## trigonal Na<sub>2</sub>TiP<sub>2</sub> (sodium titanium phosphide) (space group P-3m1)
ML-r²SCAN results
bulk modulus: 42.4 GPa

## triclinic intermetallic La<sub>2</sub>Ag<sub>3</sub>Sn<sub>9</sub> (space group P-1)
ML-r²SCAN results
bulk modulus: 58 GPa

## monoclinic intermetallic Pr<sub>2</sub>AgAu (space group P2<sub>1</sub>/m)
ML-GGA-PBEsol results
bulk modulus: 69 GPa

## orthorhombic Ca<sub>2</sub>GeSi<sub>3</sub> (space group C222<sub>1</sub>)
ML-r²SCAN results
bulk modulus: 62 GPa

## hexagonal Ca<sub>3</sub>SiTe<sub>5</sub> (space group P6<sub>3</sub>mc)
ML-r²SCAN results
bulk modulus: 28.5 GPa

## Ca2FeTcO6 (space group R-3)
ML-r²SCAN+U results
bulk modulus: 170 GPa

## PrYSiO4Te (space group Pbcm)
ML-r²SCAN results
bulk modulus: 110 GPa

## NbMn2In4Sn4 (space group Pmm2)
ML-r²SCAN results
bulk modulus: 59 GPa

## triclinic Y<sub>3</sub>NiSiS<sub>7</sub> (space group P1)
ML-r²SCAN results
bulk modulus: 70 GPa

## AgCuF (space group P-3m1)
ML-r²SCAN results
bulk modulus: 87 GPa

## tetragonal intermetallic Sc<sub>4</sub>Ni (space group I4/m)
ML-GGA-PBEsol results
bulk modulus: 65 GPa

## rhombohedral V<sub>10</sub>H<sub>28</sub>C<sub>15</sub>O<sub>4</sub> (space group R3)
ML-r²SCAN+rVV10 results
bulk modulus: 29.4 GPa

## trigonal Nb<sub>11</sub>Tc<sub>7</sub>O<sub>52</sub> (niobium technetium oxide) (space group P3)
ML-r²SCAN results
bulk modulus: 32.7 GPa

## RhZn2Al (space group P3m1)
ML-r²SCAN results
bulk modulus: 138 GPa

## rhombohedral Ca<sub>17</sub>Zr<sub>20</sub>N<sub>40</sub> (calcium zirconium nitride) (space group R3m)
ML-GGA-PBEsol results
bulk modulus: 160 GPa

## triclinic Rb<sub>4</sub>(O<sub>2</sub>)<sub>3</sub> (space group P1)
ML-r²SCAN results
bulk modulus: 20.8 GPa